ML-r2SCAN+rVV10 predicts that ordered Rb0.75Na0.25O2 [I-42m, No. 121] has an effective mass of electrons of 11.6 mₑ.
ML-r2SCAN meta-GGA predicts that Y2Ni2Cu (110) [Immm, No. 71] has a work function φ of 3.10 eV.
ML-r2SCAN+rVV10 gives Ba3Au4Ge2 [C2/m] a predicted band gap of 0.00 eV.
ML-r2SCAN meta-GGA gives Hf2RhPt [P4/mmm] a formation energy from the elements of -0.95 eV atom⁻¹.
ML-HSE06 + SOC gives the In0.25Ga0.75As0.25Sb0.75/In0.25Al0.75As0.25Sb0.75 heterojunction on AlAs0.1875Sb0.8125(110) (remark: this method failed a lab check) a band offset VBM(In0.25Ga0.75As0.25Sb0.75) − VBM(In0.25Al0.75As0.25Sb0.75) of 0.31 eV.
ML-r2SCAN+U gives La2Mo4O15 [P21/c] a shear modulus of 23.2 GPa.
ML-r2SCAN+rVV10 gives a-BaO–Ta2O5–La2O3 (57.1 mol% BaO, 22.9 mol% Ta2O5, 20 mol% La2O3) (remark: a learned potential made the glass) a volumetric mass density of 6.41 g/cc.
ML-r2SCAN meta-GGA gives Sb2Ge3O8 [C2/m, No. 12] a static dielectric constant ε0 of 15.4.